ZrCoGa [Imm2] by ML-r2SCAN → bulk modulus 137 GPa